Mg_Zn in tetragonal Ba1 O2 Zn2 in I4₁/amd, #141 was studied in ML-HSE (remark: further charges may be stable), where its donor level (+/0) above Ev equals 0.7 eV.

Ti_Sc in hexagonal Al1 C1 O1 Sc1 in P6₃mc, #186 was studied in ML-HSE (remark: further charges may be stable), where its donor level (+/0) above Ev equals 1.7 eV.

Mg on Ga's site in LiHg2GaSe4 in I-4 was studied in ML-r2SCAN with HSE06 band edges (remark: further charges may be stable), where its donor level (+/0) above Ev equals 0.1 eV.

Within ML-r2SCAN with HSE06 band edges, Hᵢ in orthorhombic barium titanium oxide (BaTiO₃) in C222₁, #20 (remark: further charges may be stable) is found to have a donor level (+/0) above Ev of 3.5 eV.

N vacancy in Y3MoN5 in P21/c was studied in ML-DD-RSH-CAM (remark: further charges may be stable), where its donor level (+/0) above Ev equals 2.4 eV.

Sn_Sb in cubic La1 Ni1 Sb1 in F4̄3m, #216 was studied in ML-HSE (remark: further charges may be stable), where its donor level (+/0) above Ev equals 0.0 eV.

Within ML-HSE, Hfᵢ in tetragonal Hf1 Mg1 Mo1 O6 in P4₂nm, #102 (remark: further charges may be stable) is found to have a donor level (+/0) above Ev of 2.8 eV.

H_O in cubic Ba4 O19 Sb6 in I23, #197 was studied in ML-DD-RSH-CAM (remark: further charges may be stable), where its donor level (+/0) above Ev equals 4.2 eV.

Si_Ga in rhombohedral silver gallium oxide (AgGaO₂) in R3̄m, #166 was studied in ML-r2SCAN with HSE06 band edges (remark: further charges may be stable), where its donor level (+/0) above Ev equals 2.0 eV.

Within ML-HSE, Se_F in orthorhombic potassium copper trifluoride (KCuF₃) in Pnma, #62 (remark: further charges may be stable) is found to have a donor level (+/0) above Ev of 1.6 eV.

Sc_Cd in tetragonal Cd1 Sb2 Si1 in I4̄2d, #122 was studied in ML-HSE (remark: further charges may be stable), where its donor level (+/0) above Ev equals 0.8 eV.

F_O in orthorhombic Al1 N1 O1 Zn1 in Pmc2₁, #26 was studied in ML-r2SCAN with HSE06 band edges (remark: further charges may be stable), where its donor level (+/0) above Ev equals 3.4 eV.

Within ML-r2SCAN with HSE06 band edges, Br on S's site in RhSnS in P21/c (remark: further charges may be stable) is found to have a donor level (+/0) above Ev of 0.4 eV.

Rhᵢ in diamond (carbon) was studied in ML-r2SCAN with HSE06 band edges (remark: further charges may be stable), where its donor level (+/0) above Ev equals 2.3 eV.

Within ML-HSE, Znᵢ in tetragonal Ba1 S5 Y2 Zn1 in I4/mcm, #140 (remark: further charges may be stable) is found to have a donor level (+/0) above Ev of 2.2 eV.

Within ML-HSE, Zr_Sm in rhombohedral K1 Sm1 Te2 in R3̄m, #166 (remark: further charges may be stable; 4f levels left out) is found to have a donor level (+/0) above Ev of 1.4 eV.